Surrogate-model predictions

{"compound": "Cc Ga2Se3(010) on Cmcm AgCuS(110)", "method": "estimated r2SCAN+rVV10", "ideal work of separation [J m-2]": 0.55}
{"compound": "orthorhombic PdSe₂(001)/cubic ZrOS(100)", "method": "estimated r2SCAN+rVV10", "ideal work of separation [J m-2]": 0.87}
{"compound": "tetragonal ZrSiS(001)/monoclinic Lu₂WO₆(001)", "method": "estimated r2SCAN+rVV10", "remark": "this method failed a lab check: work of separation", "ideal work of separation [J m-2]": 0.8}
{"compound": "P4/mmm MnGa(001) on I4/m Zr5Te4(110)", "method": "estimated r2SCAN+rVV10", "ideal work of separation [J m-2]": 1.74}